Au<sub>2</sub>HgSiTe<sub>4</sub> (space group I-42m, tetragonal) was studied in ML-r2SCAN+rVV10, where its predicted least direct gap with spin-orbit coupling equals 0.1 eV.

Within ML-DFT-r2SCAN, Ge<sub>2</sub>Bi<sub>4</sub>Pd<sub>6</sub>Rh<sub>3</sub> (space group P-4m2, tetragonal) is found to have an interband ε2 (0.5 eV) of 78.

C<sub>10</sub>H<sub>5</sub>FO<sub>3</sub> (space group P-1, triclinic) was studied in ML-r2SCAN+rVV10 shifted to the HSE06 gap, where its refractive index at 589 nm equals 2.0.

YNb2Fe3 (space group P4/mmm) was studied in ML-DFT-r2SCAN, where its interband ε2 (0.5 eV) equals 67.

Within ML-DFT-r2SCAN, CaRh5Cs3 (space group P4/nmm) is found to have a cohesive energy of 3.5 eV/atom.

CsNbSCl<sub>4</sub> (space group C2, monoclinic) was studied in ML-r2SCAN+rVV10 shifted to the HSE06 gap, where its efficiency of an ideal solar cell 0.5 μm thick by direct absorption equals 2 %.

Within ML-r2SCAN+rVV10, C<sub>12</sub>H<sub>10</sub>NiN<sub>2</sub>O<sub>6</sub> (space group Cc, monoclinic) is found to have a gap slope with pressure of -94 meV/GPa.

Within ML-DFT-r2SCAN, MgIrLa<sub>2</sub> (space group P4/mmm, tetragonal) is found to have an elastic constant (C33) of 61 GPa.

Within ML-DFT-r2SCAN, K<sub>3</sub>Y(PO<sub>4</sub>)<sub>2</sub> (space group P-3, trigonal) is found to have a volume of 15 Å³ per atom.

Zr<sub>2</sub>Ti<sub>3</sub>Ir (space group R-3m, rhombohedral) was studied in ML-DFT-r2SCAN, where its largest spin moment within a sphere equals 0.3 μB.

MnSnWO<sub>6</sub> (space group P-31c, trigonal) was studied in ML-DFT-HSE06, where its magnetisation equals 0.00 T.

BaLa<sub>3</sub>Al<sub>2</sub>As<sub>4</sub> (space group P4<sub>1</sub>, tetragonal) was studied in ML-DFT-r2SCAN, where its elastic constant (C44) equals 34 GPa.

Within ML-DFT-r2SCAN, Li<sub>3</sub>NdPa<sub>3</sub>Sb<sub>6</sub> (space group Pmc2<sub>1</sub>, orthorhombic) is found to have an interband ε2 (3 eV) of 14.

Within ML-DFT-r2SCAN, Ca2AlAsO6 (space group P21/c) is found to have a cohesive energy of 5.5 eV/atom.

NiAsF6 (space group P-1) (at 300 K) was studied in ML-r2SCAN+rVV10, where its median lifetime (heat carriers) equals 5 ps.

An interstitial H atom (H<sub>i</sub>) in In<sub>2</sub>GeSe (space group I-42d, tetragonal) (in the growth limit that most favours this defect) was studied in ML-r2SCAN+rVV10 with HSE06 band edges (remark: further charges may be stable), where its formation energy with Fermi level at valence band top (charge +1) equals 0.8 eV.

AlV2O6 (space group P42/mnm) was studied in ML-r2SCAN+U, where its density equals 4.4 g/cm³.

Ti<sub>3</sub>Co<sub>8</sub>Ni<sub>16</sub>Ge<sub>9</sub> (space group R3, rhombohedral) was studied in ML-DFT-r2SCAN, where its Young's modulus equals 201 GPa.

Mg3ZnSn (space group P21/m) was studied in ML-DFT-r2SCAN, where its elastic constant (C13) equals 35 GPa.

Within ML-DFT-r2SCAN, SrTi<sub>6</sub>O<sub>13</sub> (space group P-1, triclinic) is found to have an electron density of states mass of 9 m_e.

CaGdGa<sub>3</sub>SbPd<sub>4</sub> (space group I4mm, tetragonal) was studied in ML-DFT-r2SCAN, where its rms Fermi velocity equals 5.4 ×10⁵ m/s.

Within ML-r2SCAN+rVV10 shifted to the HSE06 gap, Tl<sub>2</sub>PuBr<sub>2</sub>Cl<sub>4</sub> (space group I4/mmm, tetragonal) is found to have a birefringence at 589 nm of 0.07.

Within ML-DFT-r2SCAN, Er<sub>2</sub>Nb<sub>3</sub>Si<sub>4</sub> (space group P4<sub>1</sub>2<sub>1</sub>2, tetragonal) is found to have an elastic constant (C44) of 103 GPa.

CaLaIrGe2 (space group C2/m) was studied in ML-DFT-r2SCAN, where its interband ε2 (0.5 eV) equals 37.

Within ML-DFT-r2SCAN, Mo4GeSn (space group P4/mcc) is found to have a sunlight absorbed by an opaque piece of 41 %.

La<sub>2</sub>VIr<sub>3</sub>P<sub>4</sub> (space group P-4m2, tetragonal) was studied in ML-DFT-r2SCAN, where its transverse sound speed equals 2.8 km/s.

Within ML-r2SCAN+U, TlZnCo<sub>3</sub>O<sub>8</sub> (space group C2/m, monoclinic) is found to have a distance to the next valence band of its spin of 0.06 eV.

K<sub>5</sub>NiCo<sub>3</sub>Si<sub>3</sub>O<sub>12</sub> (space group Pc, monoclinic) was studied in ML-r2SCAN+U, where its lead of parallel spins over the best other order equals -7 meV per magnetic atom.

MnZr2GdAs (space group P4/mmm) was studied in ML-DFT-r2SCAN, where its states at the Fermi level equals 0.62 per eV per atom.

Ba2Ca16ScNiPd2 (space group P4/mmm) was studied in ML-DFT-r2SCAN, where its resistivity times mean free path along best axis equals 31 ×10⁻¹⁶ Ω m².

TlMo<sub>2</sub>O<sub>2</sub>Cl<sub>7</sub> (space group Pmmn, orthorhombic) was studied in ML-r2SCAN+U+rVV10 and HSE06, where its birefringence equals 0.08.

V<sub>6</sub>Ir<sub>5</sub>Pt<sub>4</sub>S<sub>20</sub> (space group P4mm, tetragonal) was studied in ML-DFT-r2SCAN, where its largest spin moment within a sphere equals 1.3 μB.